tetragonal Sn₂Rh₄Pd₂B (space group #139) was studied in ML-r²SCAN, where its interband ε_2 at 1 eV equals 37.8.
triclinic Mg₃Fe₄(PO₄)₆ (space group #2) was studied in ML-r2SCAN+U, where its maximum atomic magnetic moment μ_max equals 4.0 μB.
Within ML-r2SCAN+rVV10, Sr2SCl2 (space group R-3m) is found to have a cohesive energy E_c of 4.62 eV atom⁻¹.
Within ML-r2SCAN+rVV10, Pnnm RuAs2(010) on Fm-3m PbS(100) is found to have an interfacial dipole energy of 1.00 eV.
rhombohedral InGaP₂Se₂S₆ (space group #160) was studied in ML-r2SCAN+rVV10 and r2SCAN, where its max. energy harvesting FoM equals 0.31 GPa.
Within ML-r2SCAN+rVV10, Cs7Ba2Na7Al15Te14Se17 (space group P1) is found to have a net magnetic moment μ of 0.000 μ_B/atom.
Within ML-r2SCAN+rVV10 with HSE06 band edges, monoclinic alumina(100) with a ScPt(111) overlayer (remark: this method failed a lab check) is found to have an E_F − E_v at the interface of 5.04 eV.
Within ML-HSE06, monoclinic BaYAlO₄ (space group #11) is found to have an estimated band gap including spin-orbit coupling of 5.53 eV.